# Approximate values from a learned model for possibly hypothetical materials (not simulated directly)

According to ML-r2SCAN meta-GGA, B12Fe74Sr14 metallic glass (remark: a learned potential made the glass) has a material density of 6.05 g/cm^3.

At the ML-r2SCAN+rVV10 level, a-As5Sb76Se19 (remark: a learned potential made the glass) shows a material density of 5.93 g/cm^3.

At the ML-r2SCAN+rVV10 level, a-HfO2-TiO2-Y2O3 (44.7 mol% TiO2 and 6.4 mol% Y2O3, balance HfO2) (remark: a learned potential made the glass) shows a material density of 6.77 g/cm^3.

According to ML-r2SCAN+rVV10, amorphous Al54Fe46 oxide (remark: a learned potential made the glass) has a material density of 4.04 g/cm^3.

At the ML-r2SCAN+rVV10 level, amorphous Ti39Ta26Si18Zr17 oxide (remark: a learned potential made the glass) shows a material density of 5.02 g/cm^3.

According to ML-r2SCAN+rVV10, amorphous Si58La19B16Hf7 oxynitride with 41% N (remark: a learned potential made the glass) has a material density of 4.02 g/cm^3.

According to ML-r2SCAN+rVV10, amorphous Sn48S36Ge16 oxide (remark: a learned potential made the glass) has a material density of 4.57 g/cm^3.

According to ML-r2SCAN+rVV10, amorphous Sb25Ge19Te49Se7 (remark: a learned potential made the glass) has a material density of 5.65 g/cm^3.

According to ML-r2SCAN+rVV10, amorphous In63Ge18W16C3 oxide (remark: a learned potential made the glass) has a material density of 6.38 g/cm^3.

At the ML-r2SCAN meta-GGA level, Hf68Si32 metallic glass (remark: a learned potential made the glass) shows a material density of 11.67 g/cm^3.

According to ML-r2SCAN+rVV10, a-As9Se63Si28 (remark: a learned potential made the glass) has a material density of 3.41 g/cm^3.

At the ML-r2SCAN+rVV10 level, a-HfO2-P2O5-B2O3 (14 mol% P2O5 and 13.4 mol% B2O3, balance HfO2) (remark: a learned potential made the glass) shows a material density of 6.19 g/cm^3.

According to ML-r2SCAN+rVV10, a-P0.84Hf0.08Ca0.04Sn0.04O2.38 (remark: a learned potential made the glass) has a material density of 3.01 g/cm^3.

At the ML-r2SCAN+rVV10 level, a-Hf0.52Si0.26Zr0.22OxNy (N/(N+O) = 0.12) (remark: a learned potential made the glass) shows a material density of 6.89 g/cm^3.

According to ML-r2SCAN+rVV10, amorphous Si50Zr27Li23 oxide (remark: a learned potential made the glass) has a material density of 3.20 g/cm^3.

At the ML-r2SCAN+rVV10 level, a-Hf0.81Mg0.19OxNy (N/(N+O) = 0.23) (remark: a learned potential made the glass) shows a material density of 8.92 g/cm^3.

At the ML-r2SCAN+rVV10 level, a-Te0.69Ti0.25Sn0.06OxNy (N/(N+O) = 0.4) (remark: a learned potential made the glass) shows a material density of 5.13 g/cm^3.

According to ML-r2SCAN+rVV10, a-La0.77P0.15Al0.08O1.65 (remark: a learned potential made the glass) has a material density of 5.67 g/cm^3.

According to ML-r2SCAN+rVV10, amorphous Nb93Mo7 oxide (remark: a learned potential made the glass) has a material density of 4.13 g/cm^3.

At the ML-r2SCAN+rVV10 level, a-In2O3-Bi2O3-HfO2-Ta2O5 (26.1 mol% HfO2, 22.6 mol% Bi2O3 and 4.3 mol% Ta2O5, balance In2O3) (remark: a learned potential made the glass) shows a material density of 7.85 g/cm^3.

At the ML-r2SCAN+rVV10 level, a-Bi0.77W0.23O1.845 (remark: a learned potential made the glass) shows a material density of 8.00 g/cm^3.

According to ML-r2SCAN+rVV10, a-Hf0.63Si0.23Ti0.14O2 (remark: a learned potential made the glass) has a material density of 7.00 g/cm^3.

At the ML-r2SCAN+rVV10 level, amorphous Ga45In25Zn21Hf9 oxide (remark: a learned potential made the glass) shows a material density of 6.22 g/cm^3.

According to ML-r2SCAN+rVV10, amorphous Sn62Mg16Ga12In10 oxide (remark: a learned potential made the glass) has a material density of 6.12 g/cm^3.

According to ML-r2SCAN+rVV10, a-Nb2O5-TiO2-ZrO2 (32.3 mol% ZrO2 and 24.2 mol% Nb2O5, balance TiO2) (remark: a learned potential made the glass) has a material density of 4.61 g/cm^3.

At the ML-r2SCAN+rVV10 level, a-Na12Sb34Se29Te25 (remark: a learned potential made the glass) shows a material density of 5.33 g/cm^3.

At the ML-r2SCAN meta-GGA level, amorphous Sr42Ti26Al32 (remark: a learned potential made the glass) shows a material density of 3.13 g/cm^3.

According to ML-r2SCAN+rVV10, amorphous Y51La49 oxide (remark: a learned potential made the glass) has a material density of 5.65 g/cm^3.

At the ML-r2SCAN+rVV10 level, a-Ga7Ge28Te65 (remark: a learned potential made the glass) shows a material density of 5.39 g/cm^3.

At the ML-r2SCAN+rVV10 level, a-Ge37Sb25Se38 (remark: a learned potential made the glass) shows a material density of 5.18 g/cm^3.

According to ML-r2SCAN meta-GGA, Fe77Si12Zn11 metallic glass (remark: a learned potential made the glass) has a material density of 7.26 g/cm^3.

According to ML-r2SCAN+rVV10, a-As34Sb10Te56 (remark: a learned potential made the glass) has a material density of 5.52 g/cm^3.